Estimated by a model fitted to DFT

crystal, symmetry, case, functional, remark, result
alpha-GaN, -, fluorine–arsenic complex (F_i–As_N), ML-predicted DFT-HSE06, shallow levels aren't counted, trap level Et − Ev (+/−) 1.25 eV
cubic CdTe, -, fluorine–silicon complex (F_i–Si_Cd), estimated DFT-HSE06, -, "E_bind ((Si_Cd-F_i)^{+} from Si_Cd^{2+} + F_i^{-}, positive = bound) 0.81 eV"
C-type Sc2O3, -, copper–tantalum complex (Cu_i–Ta_Sc), estimated DFT-HSE06, -, "E_bind ((Ta_Sc-Cu_i)^{4+} from Ta_Sc^{2+} + Cu_i^{2+}, positive = bound) -0.87 eV"
hexagonal GeO2, -, zinc–phosphorus complex (ZnGe–PGe), surrogate DFT-HSE06, -, "E_bind ((P_Ge-Zn_Ge)^{-} from P_Ge^{+} + Zn_Ge^{2-}, positive = bound) 1.82 eV"
4H-SiC, P63mc, tellurium–antimony complex (TeC–SbSi), ML-DFT-HSE06, shallow levels aren't counted, trap depth Ec − Et (+/0) 0.07 eV
ferroelectric orthorhombic HfO2, -, fluorine–chromium complex (F_i–Cr_i), surrogate DFT-HSE06, -, "E_bind (Fermi level at the host's own trapped hole's level, positive = bound) -0.43 eV"
HfZrO4, Pc, "iron–fluorine complex (FeHf–FO), modeled as an ordered alloy", ML-predicted DFT-HSE06, -, "E_bind ((F_O-Fe_Hf)^{-} from F_O^{+} + Fe_Hf^{2-}, positive = bound) 0.65 eV"
monoclinic ZrO2, P21/c, Ca on Zr's site next to interstitial K, ML-predicted DFT-HSE06, -, "E_bind (EF at the CBM, positive = bound) 0.55 eV"
α-Al2O3, R-3c, niobium–chlorine complex (NbAl–ClO), ML-DFT-HSE06, -, "E_bind (EF at the CBM, positive = bound) 1.49 eV"
InGaZnO4, P2/m, "Si on Zn's site next to interstitial Li, an ordered alloy", surrogate DFT-HSE06, -, "E_bind (neutral defects, positive = bound) -0.64 eV"
sinoite (Si2N2O), -, sulfur–chlorine complex (SO–ClO), ML-predicted DFT-HSE06, shallow levels aren't counted, trap level Et − Ev (+/−) 4.42 eV
alpha-quartz SiO2, P3221, Cu on Si's site next to interstitial Cu, ML-estimated DFT-HSE06, -, "E_bind (neutral defects, positive = bound) 7.75 eV"
zincblende InP, F-43m, nitrogen–boron complex (N_i–B_In), ML-DFT-HSE06, -, "E_bind ((B_In-N_i)^{0} from B_In^{0} + N_i^{0}, positive = bound) 0.73 eV"
wurtzite AlN, P63mc, manganese–calcium complex (MnAl–CaAl), ML-predicted DFT-HSE06, shallow levels aren't counted, trap level Et − Ev (−/2−) 3.11 eV
c-BAs, -, silicon–sulfur complex (SiB–SAs), ML-estimated DFT-HSE06, shallow levels aren't counted, trap depth Ec − Et (2+/0) 0.91 eV
hexagonal La2O3, P-3m1, Ba on La's site next to Mo on La's site, estimated DFT-HSE06, shallow levels aren't counted, trap level Et − Ev (2+/+) 2.4 eV
wurtzite ZnO, P63mc, sodium–molybdenum complex (NaZn–MoZn), ML-DFT-HSE06, -, "E_bind (neutral defects, positive = bound) 3.08 eV"
molybdenite (MoS2), P63/mmc, rhenium–sodium complex (ReMo–NaMo), ML-predicted DFT-HSE06, -, "E_bind (neutral defects, positive = bound) 1.75 eV"
zircon-type HfSiO4, I41/amd, "interstitial cadmium (Cd_i) diffusion, neutral charge state", ML-DFT-HSE06, -, migration barrier 0.33 eV
rhombohedral LaAlO3, R-3c, "interstitial silicon (Si_i) diffusion, 2- charge state", estimated DFT-r2SCAN, -, migration barrier 1.43 eV
CuAu-type InGaAs2, -, "selenium–niobium complex (SeAs–NbIn), modeled as an ordered alloy", ML-predicted DFT-HSE06, -, "E_bind ((Nb_In-Se_As)^{+} from Nb_In^{0} + Se_As^{+}, positive = bound) 0.25 eV"
diamond-cubic Ge, Fd-3m, lithium-vacancy complex (VGe–LiGe), surrogate DFT-HSE06, -, "E_bind (EF at the VBM, positive = bound) 2.03 eV"
rocksalt MgO, -, oxygen–magnesium divacancy (VO–VMg), estimated DFT-HSE06, -, "E_bind ((V_Mg-V_O)^{2-} from V_Mg^{2-} + V_O^{0}, positive = bound) 0.02 eV"
beta-Si3N4, P63/m, S on N's site next to Sc on Si's site, ML-predicted DFT-HSE06, -, "E_bind ((S_N-Sc_Si)^{2-} from S_N^{-} + Sc_Si^{-}, positive = bound) -0.17 eV"